Surrogate-model predictions

ML-predicted r2SCAN+rVV10 gives Sb2Te (0001) deposited on ZnTe (110) (remark: this method failed a lab check: work of separation) a work of separation of 0.2 J/m².
ML-predicted r2SCAN+rVV10 gives the interface between Sr (001) and TaN (10−10) (tungsten carbide structure) (remark: this method has passed no lab check, and failed one on pairs that react) a work of separation of 1.9 J/m².
ML-predicted r2SCAN+rVV10 predicts that TmIn3 (100) deposited on Co2MnAl (100) has a work of separation of 3.1 J/m².
ML-predicted r2SCAN+rVV10 predicts that LuIr2 (111) deposited on AlSb (111)B (remark: this method failed a lab check: work of separation) has a work of separation of 2.5 J/m².
ML-predicted r2SCAN+rVV10 gives AuSn (10-11) deposited on PdTe (10-11) a work of separation of 1.7 J/m².
ML-predicted r2SCAN+rVV10 gives MoP2 (010) deposited on NbRu (101) a work of separation of 3.4 J/m².
ML-predicted r2SCAN+rVV10 gives BaNb4O6 (001) deposited on BaO2 (110) (remark: this method failed a lab check: work of separation) a work of separation of 1.6 J/m².
ML-predicted r2SCAN+rVV10 predicts that Pm-3m NdHg(111) on Pm-3m VIr3(110) has a work of separation of 3.7 J/m².